Surrogate-model predictions

When a nearest-neighbor K_La–O_i pair in hexagonal lanthanum oxide is calculated with ML-predicted DFT-HSE06 (remark: shallow levels aren't counted), the transition level below conduction band (0/-2) is 3.95 eV.

When a nearest-neighbor B_Hf–Y_Hf pair in m-hafnium oxide is calculated with ML-estimated DFT-HSE06 (remark: shallow levels aren't counted), the transition level below conduction band (+1/0) is 5.18 eV.

We ran ML-DFT-HSE06 on a nearest-neighbor Ba_Si–Cu_i pair in quartz (silica) (space group P3221) (remark: shallow levels aren't counted) and found that its transition level below conduction band (-1/-3) is 0.34 eV.

We ran ML-estimated DFT-HSE06 on a nearest-neighbor Ti_Zn–Zr_Zn pair in zinc-blende ZnS (remark: shallow levels aren't counted) and found that its transition level below conduction band (+3/+2) is 2.23 eV.